Machine-learning estimates, not calculations

| Formula | Symmetry | Case | Method | Result |
|---|---|---|---|---|
| baddeleyite (zirconium oxide) | - | K-Sc pair (K$_{\mathrm{Zr}}$–Sc$_{\mathrm{Zr}}$) | ML-predicted HSE06 | E$_{b}$ for (K$_{\mathrm{Zr}}$–Sc$_{\mathrm{Zr}}$) (q = -2) from K$_{\mathrm{Zr}}$ (q = -1) + Sc$_{\mathrm{Zr}}$ (q = -1) (positive if bound) 0.46 eV |
| tetragonal TiO$_{2}$ (titanium(IV) oxide) | I4$_{1}$/amd | V$_{\mathrm{Ti}}$-mediated Zn$_{\mathrm{Ti}}$ diffusion, anatase, charge state -4 | ML-HSE06 | migration barrier 2.35 eV |
| cubic SiC (carborundum) | F$\bar{4}$3m | interstitial Mn diffusion, 3C, charge state 0 | ML-estimated r²SCAN | migration barrier 2.38 eV |
| polar orthorhombic hafnium dioxide | Pca2$_{1}$ | N-Li pair (N$_{\mathrm{O}}$–Li$_{\mathrm{i}}$) | estimated HSE06 | E$_{b}$ for neutral defects (positive if bound) 4.04 eV |
| sapphire (aluminium oxide) | - | C-Fe pair (C$_{\mathrm{O}}$–Fe$_{\mathrm{Al}}$) | estimated HSE06 | E$_{b}$ for (C$_{\mathrm{O}}$–Fe$_{\mathrm{Al}}$) (q = +5) from C$_{\mathrm{O}}$ (q = +4) + Fe$_{\mathrm{Al}}$ (q = +1) (positive if bound) 1.41 eV |
| diamond cubic Si | Fd-3m | interstitial H next to interstitial vanadium (V, which isn't a vacancy) | estimated HSE06 | E$_{b}$ for (H$_{\mathrm{i}}$–vanadium$_{\mathrm{i}}$) (q = 0) from H$_{\mathrm{i}}$ (q = -1) + vanadium$_{\mathrm{i}}$ (q = +1) (positive if bound) 1.86 eV |
| wurtzite GaN | P63mc | vacancy of Ga next to interstitial Li | surrogate HSE06 | E$_{b}$ for (V$_{\mathrm{Ga}}$–Li$_{\mathrm{i}}$) (q = -2) from V$_{\mathrm{Ga}}$ (q = -3) + Li$_{\mathrm{i}}$ (q = +1) (positive if bound) 3.37 eV |
| monoclinic gallia | - | C-Na pair (C$_{\mathrm{O}}$–Na$_{\mathrm{i}}$) | ML-predicted HSE06 | E$_{b}$ for (C$_{\mathrm{O}}$–Na$_{\mathrm{i}}$) (q = -1) from C$_{\mathrm{O}}$ (q = -2) + Na$_{\mathrm{i}}$ (q = +1) (positive if bound) 1.07 eV |